Learned estimates of DFT results for real and hypothetical materials (not first-principles results):

monolayer SnS2 on 1T-TaSe2 by ML-r2SCAN+rVV10 => unrelaxed W_sep 0.24 J/m²
TiS3 monolayer in contact with Ru(10-10) by ML-r2SCAN+rVV10 => unrelaxed W_sep 4.37 J/m²
α-In2Se3 monolayer (octahedral In down) in contact with Cu(111) by ML-r2SCAN+rVV10 => unrelaxed W_sep 1.25 J/m²
WSe2 monolayer in contact with Ag(110) by ML-r2SCAN+rVV10 => unrelaxed W_sep 0.69 J/m²
SnO monolayer in contact with ZrSiSe by ML-r2SCAN+rVV10 => unrelaxed W_sep 0.34 J/m²
phosphorene monolayer in contact with Pt(110) by ML-r2SCAN+rVV10 => unrelaxed W_sep 3.75 J/m²
WSSe monolayer (Se side down) in contact with Rh(111) by ML-r2SCAN+rVV10 => unrelaxed W_sep 1.23 J/m²
monolayer InSe on Zn(0001) by ML-r2SCAN+rVV10 => unrelaxed W_sep 0.35 J/m²